Surrogate-model predictions for known or invented materials (not first-principles results).

* ilmenite potassium metaantimonate, 300 K: ML-r²SCAN phonon frequency below which 50% of the heat is carried 64.6 1/cm
* Fe2Zr3O8 (C2/m, monoclinic), 300 K: ML-r²SCAN+U phonon frequency below which 50% of the heat is carried 56.4 1/cm
* Ag2BeTiSe4 (I-4, tetragonal), 300 K: ML-r²SCAN phonon frequency below which 50% of the heat is carried 26.3 1/cm
* BaAl2Te4 (P4/nbm, tetragonal), 300 K: ML-r²SCAN+rVV10 phonon frequency below which 50% of the heat is carried 34.9 1/cm
* strontium pyroniobate (C2/m, monoclinic), 300 K: ML-r²SCAN phonon frequency below which 50% of the heat is carried 48.0 1/cm
* GdPdSb (F-43m), at 300 K: ML-r²SCAN phonon frequency below which 50% of the heat is carried 61.4 1/cm
* In3CrO6 (P21/c), at 300 K: ML-r²SCAN+U phonon frequency below which 50% of the heat is carried 56.6 1/cm
* Cd(OH)2 (P212121), at 300 K: ML-r²SCAN phonon frequency below which 50% of the heat is carried 44.3 1/cm